Machine-learning estimates, not calculations

According to ML-predicted hybrid DFT (HSE06), a Sr-on-Ga substitution paired with a Te-on-O substitution in beta-Ga2O3 (C2/m, #12) has an Eb (Sr_Ga⁻¹ + Te_O⁺² ⇌ (Sr_Ga–Te_O)⁺¹, > 0 is attractive) of 1.45 eV.

According to surrogate hybrid DFT (HSE06), Ge on Ga's site next to Zn on Ga's site in wurtzite GaN (P63mc) has an Eb (Ge_Ga⁺¹ + Zn_Ga⁻¹ ⇌ (Ge_Ga–Zn_Ga)⁰, > 0 is attractive) of 0.52 eV.

At the estimated DFT (r2SCAN) level, Be migration by the interstitial mechanism in Sc2O3 (Ia-3) (bixbyite, charge +2) shows a migration barrier of 1.87 eV.

According to ML-estimated hybrid DFT (HSE06), Zn-vacancy-assisted migration of Zn-site Be in zincblende ZnS (charge state -2) has a migration barrier of 1.58 eV.

At the estimated DFT (r2SCAN) level, Fe migration by the interstitial mechanism in SnO (P4/nmm) (tetragonal, charge +3) shows a migration barrier of 0.79 eV.

At the ML-hybrid DFT (HSE06) level, a F-on-As substitution paired with a Si-on-As substitution in gallium arsenide (GaAs) shows an Eb (EF at the VBM, > 0 is attractive) of 0.65 eV.

According to ML-predicted hybrid DFT (HSE06), C-vacancy-assisted migration of C-site S in 3C-SiC (charge state 0) has a migration barrier of 4.17 eV.

At the estimated hybrid DFT (HSE06) level, Zn-vacancy-assisted migration of Zn-site As in zinc selenide (ZnSe) (charge state +1) shows a migration barrier of 2.1 eV.

According to surrogate hybrid DFT (HSE06), an Al-on-Hf substitution paired with a Mo-on-Hf substitution in monoclinic HfO2 has an Eb (EF at midgap, > 0 is attractive) of 0.49 eV.

At the ML-predicted hybrid DFT (HSE06) level, Au migration by the interstitial mechanism in YF3 (Pnma) (orthorhombic, charge +2) shows a migration barrier of 1.75 eV.

According to ML-predicted hybrid DFT (HSE06), O-vacancy-assisted migration of O-site P in corundum Al2O3 (charge state +3) has a migration barrier of 2.48 eV.

At the ML-estimated hybrid DFT (HSE06) level, a F-on-O substitution paired with a W-on-Y substitution in cubic Y2O3 (Ia-3, #206) (remark: shallow levels aren't counted) shows a (−1/−2) charge transition level below the CBM of 0.43 eV.

According to estimated hybrid DFT (HSE06), a B-on-Si substitution paired with a C-on-Si substitution in β-Si3N4 (P6_3/m, #176) has an Eb (EF at the VBM, > 0 is attractive) of 0.91 eV.

According to estimated hybrid DFT (HSE06), Li on Zr's site next to interstitial Mn in HfZrO4 (Pc) (an ordered alloy) (remark: shallow levels aren't counted) has a (+1/0) charge transition level above the VBM of 2.38 eV.

At the surrogate hybrid DFT (HSE06) level, a P-on-O substitution paired with Mn in an interstitial position in rutile SnO2 (P4_2/mnm, #136) shows an Eb (P_O⁺³ + Mn_i⁺² ⇌ (P_O–Mn_i)⁺⁵, > 0 is attractive) of -1.01 eV.

According to ML-hybrid DFT (HSE06), an I-on-P substitution paired with a Nb-on-Ga substitution in gallium phosphide (GaP) has an Eb (neutral defects, > 0 is attractive) of 1.01 eV.

At the ML-estimated hybrid DFT (HSE06) level, a Li-on-Si substitution paired with H in an interstitial position in alpha-quartz SiO2 shows an Eb (neutral defects, > 0 is attractive) of 6.5 eV.

According to ML-estimated hybrid DFT (HSE06), Mg on Zn's site next to interstitial H in ZnTe (F-43m) (remark: shallow levels aren't counted) has a (+1/−1) charge transition level above the VBM of 1.15 eV.

At the ML-predicted hybrid DFT (HSE06) level, B on Ge's site next to Ga on Ge's site in zinc-blende SiGe (F-43m) (an ordered alloy) shows an Eb (B_Ge⁻¹ + Ga_Ge⁻¹ ⇌ (B_Ge–Ga_Ge)⁻², > 0 is attractive) of -0.29 eV.

At the ML-hybrid DFT (HSE06) level, a B-on-Si substitution paired with a Ga-on-O substitution in zircon-type HfSiO4 (remark: shallow levels aren't counted) shows a (+2/0) charge transition level above the VBM of 3.45 eV.

According to ML-predicted hybrid DFT (HSE06), a Bi substitutional paired with vanadium in an interstitial position in Si (remark: shallow levels aren't counted) has a (+2/+1) charge transition level above the VBM of 0.57 eV.

At the ML-estimated hybrid DFT (HSE06) level, Ga on Al's site next to interstitial O in rhombohedral LaAlO3 (R-3c) (remark: shallow levels aren't counted) shows a (+2/+1) charge transition level below the CBM of 4.83 eV.

At the ML-estimated hybrid DFT (HSE06) level, C on Cu's site next to a vacancy of O in Cu2O (Pn-3m) shows an Eb (neutral defects, > 0 is attractive) of 0.47 eV.

According to surrogate hybrid DFT (HSE06), a Cu-on-Mo substitution paired with a Re-on-Mo substitution in 2H-MoS2 (P6_3/mmc, #194) has an Eb (EF at midgap, > 0 is attractive) of 0.95 eV.